This document contains no calculations or measurements, only machine-learned estimates of what each named method would give. Some random noise has been added.

The entry for the Co_i defect where ZrGe meets SiGe(100) (remark: an idealized interface) records the surrogate DFT (r2SCAN) segregation energy per atom (most stable interface position minus a position inside the semiconductor) as about -2.2 eV.
If you need the film-substrate work of separation (including relaxation, with the impurity remaining on the surface where it is more stable) for a film of NiAl(110) on Y-terminated YB$_2$(0001) with a sheet density of 8.5e14 B atoms per cm² at the interface (remark: not checked against measurements), surrogate DFT (r2SCAN) gives 2.78 J m⁻².
This section concerns a vanadium atom occupying a Si lattice site neighboring Pt at an interstitial site in 3C-SiC (No. 216), whose complex binding energy (positive means attraction) for neutral pair from neutral constituents in surrogate hybrid DFT (HSE06) is 1.6 eV.
Estimated pair binding energy (neutral pair from neutral constituents, energy cost of separating the pair) for the Fe-Li pair (Fe(i)–Li(i)) in diamond cubic silicon (surrogate hybrid DFT (HSE06)): 0.7 eV.
In the case of Bi(0001) bonded to LaScO$_3$(010) with 11.5 B atoms per square nanometre in between (remark: this method failed a lab check: a work of adhesion's change between two substrates), the work of separation after relaxation from surrogate r²SCAN+rVV10 is 0.7 J m⁻².
The surrogate DFT (r2SCAN) segregation energy (minimum dopant energy over interface sites minus its energy within the semiconductor) for an extra Nb atom between lattice sites at the interface between TiAl$_2$ and Si(100) (remark: an idealized interface) is -1.8 eV.
Entry for Cu at an interstitial site trapped by a vacancy decorated with four S on adjacent substitutional sites in diamond cubic Si (Fd-3m): surrogate hybrid DFT (HSE06) sequential binding energy (energy with which the preformed neutral cluster holds one further neutral interstitial) = 0.8 eV.
When a single Al interstitial at the interface of Ca on Si(100) (remark: an idealized interface) is treated with surrogate DFT (r2SCAN), the interface segregation energy (referenced to the dopant inside the semiconductor, negative if the best interface site attracts it) is about -3.1 eV.
The surrogate DFT (r2SCAN) number for the best-site segregation energy (interface minus semiconductor interior) of an extra Ta atom between lattice sites at the NiGe/SiGe(100) interface (remark: an idealized interface) is -2.2 eV.
